1. In$_{0.3125}$Ga$_{0.6875}$As$_{0.25}$P$_{0.75}$/In$_{0.125}$Al$_{0.625}$Ga$_{0.25}$As heterojunction, coherently strained to (001)-oriented GaAs: ML-HSE06 + spin-orbit coupling predicted E$_g$(In$_{0.3125}$Ga$_{0.6875}$As$_{0.25}$P$_{0.75}$) 1.74 eV
2. In$_{0.625}$Ga$_{0.375}$As$_{0.9375}$P$_{0.0625}$/MgS$_{1-x}$Se$_x$ (x = 0.75) heterojunction, coherently strained to (001)-oriented Zn$_{0.625}$Cd$_{0.375}$Se: ML-HSE06 + spin-orbit coupling predicted E$_g$(In$_{0.625}$Ga$_{0.375}$As$_{0.9375}$P$_{0.0625}$) 0.62 eV
3. Mg0.3125Zn0.6875O/GaN on GaN(10−10): ML-HSE06 + spin-orbit coupling predicted E$_g$(Mg$_{0.3125}$Zn$_{0.6875}$O) 3.24 eV
4. In$_x$Ga$_{1-x}$As (x = 0.875)/Hg$_{0.3125}$Cd$_{0.625}$Mg$_{0.0625}$Te heterojunction, coherently strained to (001)-oriented InP: ML-HSE06 + spin-orbit coupling predicted E$_g$(In$_{0.875}$Ga$_{0.125}$As) 0.358 eV
5. In$_x$Ga$_{1-x}$Sb (x = 0.4375)/Al$_{0.25}$In$_{0.75}$P$_{0.1875}$Sb$_{0.8125}$ heterojunction, coherently strained to (001)-oriented In$_{0.4375}$Al$_{0.5625}$Sb: ML-HSE06 + spin-orbit coupling predicted E$_g$(In$_{0.4375}$Ga$_{0.5625}$Sb) 0.207 eV
6. GaAs$_{1-x}$Sb$_x$ (x = 0.9375)/In$_{0.6875}$Al$_{0.3125}$As$_{0.8125}$Sb$_{0.1875}$ heterojunction, coherently strained to (110)-oriented InSb: ML-HSE06 + spin-orbit coupling predicted E$_g$(GaAs$_{0.0625}$Sb$_{0.9375}$) 0.088 eV
7. GaAs0.875P0.125/In0.5Al0.25Ga0.25P on GaAs(001): ML-HSE06 + spin-orbit coupling predicted E$_g$(GaAs$_{0.875}$P$_{0.125}$) 1.41 eV
8. In$_x$Ga$_{1-x}$Sb (x = 0.1875)/In$_x$Ga$_{1-x}$P (x = 0.75) heterojunction, coherently strained to (001)-oriented InP: ML-HSE06 + spin-orbit coupling predicted E$_g$(In$_{0.1875}$Ga$_{0.8125}$Sb) 0.455 eV
9. Zn0.0625Cd0.9375Se/In0.25Al0.75Sb on Hg0.25Cd0.75Se(110): ML-HSE06 + spin-orbit coupling predicted E$_g$(Zn$_{0.0625}$Cd$_{0.9375}$Se) 1.37 eV
10. AlAs$_{1-x}$P$_x$ (x = 0.0625)/GaAs$_{1-x}$P$_x$ (x = 0.375) heterojunction, coherently strained to (001)-oriented InP: ML-HSE06 + spin-orbit coupling predicted E$_g$(AlAs$_{0.9375}$P$_{0.0625}$) 1.67 eV
11. In$_{0.125}$Al$_{0.5}$Ga$_{0.375}$As/In$_x$Ga$_{1-x}$As (x = 0.25) heterojunction, coherently strained to (110)-oriented InP: ML-HSE06 + spin-orbit coupling predicted E$_g$(In$_{0.125}$Al$_{0.5}$Ga$_{0.375}$As) 1.25 eV
12. AlN/In$_{0.0625}$Al$_{0.8125}$Ga$_{0.125}$N heterojunction, coherently strained to (0001)-oriented Al$_{0.1875}$Ga$_{0.8125}$N: ML-HSE06 + spin-orbit coupling predicted E$_g$(AlN) 5.31 eV
13. In0.375Al0.625As0.875Sb0.125/In0.0625Ga0.9375As0.6875Sb0.3125 on InP(110): ML-HSE06 + spin-orbit coupling predicted E$_g$(In$_{0.375}$Al$_{0.625}$As$_{0.875}$Sb$_{0.125}$) 1.43 eV
14. Al$_{0.8125}$Ga$_{0.1875}$As$_{0.5625}$P$_{0.4375}$/AlP heterojunction, coherently strained to (001)-oriented GaAs: ML-HSE06 + spin-orbit coupling predicted E$_g$(Al$_{0.8125}$Ga$_{0.1875}$As$_{0.5625}$P$_{0.4375}$) 1.91 eV
15. Si0.46875Ge0.5Sn0.03125/Hg0.3125Zn0.6875Se on Ge(110): ML-HSE06 + spin-orbit coupling predicted E$_g$(Si$_{0.46875}$Ge$_{0.5}$Sn$_{0.03125}$) 0.89 eV
16. Al$_x$Ga$_{1-x}$Sb (x = 0.625)/In$_{0.0625}$Al$_{0.9375}$As$_{0.3125}$Sb$_{0.6875}$ heterojunction, coherently strained to (001)-oriented InP: ML-HSE06 + spin-orbit coupling predicted E$_g$(Al$_{0.625}$Ga$_{0.375}$Sb) 0.99 eV
17. Al$_{0.8125}$Ga$_{0.1875}$As$_{0.0625}$Sb$_{0.9375}$/MgSe$_{1-x}$Te$_x$ (x = 0.125) heterojunction, coherently strained to (001)-oriented GaSb: ML-HSE06 + spin-orbit coupling predicted E$_g$(Al$_{0.8125}$Ga$_{0.1875}$As$_{0.0625}$Sb$_{0.9375}$) 1.46 eV
18. Si0.875Sn0.125/Si0.75Ge0.25 on Si0.25Ge0.75(001): ML-HSE06 + spin-orbit coupling predicted E$_g$(Si$_{0.875}$Sn$_{0.125}$) 0.76 eV
19. In$_{0.3125}$Al$_{0.6875}$As$_{0.875}$Sb$_{0.125}$/In$_x$Al$_{1-x}$As (x = 0.375) heterojunction, coherently strained to (001)-oriented InAs: ML-HSE06 + spin-orbit coupling predicted E$_g$(In$_{0.3125}$Al$_{0.6875}$As$_{0.875}$Sb$_{0.125}$) 1.10 eV
20. Al$_{0.5625}$Ga$_{0.4375}$As$_{0.9375}$Sb$_{0.0625}$/In$_{0.125}$Al$_{0.625}$Ga$_{0.25}$As$_{0.375}$Sb$_{0.625}$ heterojunction, coherently strained to (001)-oriented In$_{0.75}$Ga$_{0.25}$As: ML-HSE06 + spin-orbit coupling predicted E$_g$(Al$_{0.5625}$Ga$_{0.4375}$As$_{0.9375}$Sb$_{0.0625}$) 1.13 eV
21. GaSb/In0.6875Al0.0625Ga0.25As on InP(001): ML-HSE06 + spin-orbit coupling predicted E$_g$(GaSb) 0.65 eV
22. In$_{0.3125}$Ga$_{0.6875}$As$_{0.25}$Sb$_{0.75}$/In$_x$Al$_{1-x}$As (x = 0.0625) heterojunction, coherently strained to (001)-oriented GaSb: ML-HSE06 + spin-orbit coupling predicted E$_g$(In$_{0.3125}$Ga$_{0.6875}$As$_{0.25}$Sb$_{0.75}$) 0.282 eV
23. AlAs$_{1-x}$Sb$_x$ (x = 0.8125)/Al$_{0.3125}$Ga$_{0.6875}$As$_{0.9375}$Sb$_{0.0625}$ heterojunction, coherently strained to (001)-oriented GaAs$_{0.1875}$P$_{0.8125}$: ML-HSE06 + spin-orbit coupling predicted E$_g$(AlAs$_{0.1875}$Sb$_{0.8125}$) 0.540 eV
24. Si$_{1-x}$Ge$_x$ (x = 0.71875)/Si$_{1-x}$Ge$_x$ (x = 0.25) heterojunction, coherently strained to (001)-oriented Si$_{0.5}$Ge$_{0.5}$: ML-HSE06 + spin-orbit coupling predicted E$_g$(Si$_{0.28125}$Ge$_{0.71875}$) 0.88 eV